Calculated results with some random noise added

With approximate HSE06 hybrid DFT, we obtain for a magnesium–fluorine defect pair (Mg(Hf)–Fᵢ) in m-hafnia (remark: Mg_Hf–F_i(-1) can rearrange into a lower defect; Mg_Hf–F_i can rearrange into a lower defect) a (-/3-) thermodynamic transition level above the valence band edge of 2.22 eV.